Surrogate-model predictions

Q: What does ML-r2SCAN+rVV10 give for a tetragonal Sn(110)/rhombohedral TeO₃(112̄0) stack (remark: this method failed a lab check: work of separation)?
A: The work of separation is 2.8 J/m².

Task: estimate the ML-r2SCAN+rVV10 result for P42/nmc ZrO2(100) on P-3m1 Ge2As2Te5(0001).
Answer: work of separation 0.5 J/m²

Q: What does ML-r2SCAN+rVV10 give for P6/mmm VB2(10-11) on Fm-3m BaS(100) (remark: this method failed a lab check: work of separation)?
A: The work of separation is 0.7 J/m².

Task: estimate the ML-r2SCAN+rVV10 result for a cubic LaMg₂(110)/hexagonal TaB₂(101̄1) stack.
Answer: work of separation 2.7 J/m²

Q: What does ML-r2SCAN+rVV10 give for the Zn(0001)/HfSiO₄(100) interface (remark: this method failed a lab check: a work of adhesion's change between two substrates)?
A: The work of separation is 0.5 J/m².

Task: estimate the ML-r2SCAN+rVV10 result for a hexagonal SrCuAs(101̄0)/tetragonal BaHCl(101) stack.
Answer: work of separation 1.1 J/m²

Task: estimate the ML-r2SCAN+rVV10 result for a cubic ZrO₂(111)/tetragonal TbVO₄(100) stack.
Answer: work of separation 1.3 J/m²

Task: estimate the ML-r2SCAN+rVV10 result for a cubic AlAs(110)/rhombohedral CuAlO₂(011̄2) stack.
Answer: work of separation 0.6 J/m²